Estimated by a model fitted to DFT

[ML-DFT-HSE06] InP, complex of silver on the indium site and rhenium on the indium site: pairing energy ((Ag(In)-Re(In))¹⁻ from Ag(In)²⁻ + Re(In)¹⁺, positive if bound) = 0.64 eV
[estimated DFT-HSE06] alpha-SnO (P4/nmm), B on Sn's site next to interstitial Cl: pairing energy ((B(Sn)-Clᵢ)²⁺ from B(Sn)¹⁺ + Clᵢ¹⁺, positive if bound) = 0.7 eV